Machine-learning estimates, not calculations

2H-MoS2 (P63/mmc), C on S's site next to interstitial Li by ML-estimated HSE06 -> binding energy (positive if they attract) (C_S(0) + Li_i(+1) → C_S–Li_i(+1)) 0.37 eV
baddeleyite-type HfO2, I(O)–W(Hf) center by ML-HSE06 -> binding energy (positive if they attract) (I_O(+1) + W_Hf(+2) → I_O–W_Hf(+3)) -0.06 eV
β-Ga2O3 (C2/m), Hf on Ga's site next to Mo on Ga's site by ML-estimated HSE06 -> binding energy (positive if they attract) (Hf_Ga(+1) + Mo_Ga(+2) → Hf_Ga–Mo_Ga(+3)) -0.69 eV
diamond (C), Ag(C)–As(C) center by estimated HSE06 -> binding energy (positive if they attract) (Fermi level at the valence band's top) 0.47 eV
zircon-type ZrSiO4, P(O)–Zn(Si) center by ML-predicted HSE06 -> binding energy (positive if they attract) (P_O(+3) + Zn_Si(-2) → P_O–Zn_Si(+1)) 3.85 eV
4H-SiC, Zr(Si)–F(i) center by estimated HSE06 -> binding energy (positive if they attract) (Fermi level at the valence band's top) 1.11 eV
gallium nitride GaN, As(N)–Sr(Ga) center by estimated HSE06 -> binding energy (positive if they attract) (As_N(+1) + Sr_Ga(+1) + h⁺ → As_N–Sr_Ga(+3)) 1.18 eV
Si, Na(i)–Si(i) center by ML-estimated HSE06 -> binding energy (positive if they attract) (Fermi level at the conduction band's bottom) 1.23 eV
monoclinic ZrO2, Nb(Zr)–Cu(i) center by surrogate HSE06 -> binding energy (positive if they attract) (Nb_Zr(+1) + Cu_i(+1) → Nb_Zr–Cu_i(+2)) 0.05 eV
bixbyite In2O3 (Ia-3), Se on O's site next to interstitial H by ML-HSE06 -> binding energy (positive if they attract) (Se_O(+4) + H_i(+1) → Se_O–H_i(+5)) -1.04 eV
wurtzite ZnO (P63mc), Cl on O's site next to Sc on Zn's site by surrogate HSE06 -> binding energy (positive if they attract) (Cl_O(+1) + Sc_Zn(+1) → Cl_O–Sc_Zn(+2)) -0.75 eV
Ge, Zn(Ge)–Cu(i) center by ML-HSE06 -> binding energy (positive if they attract) (between neutral defects) 1.52 eV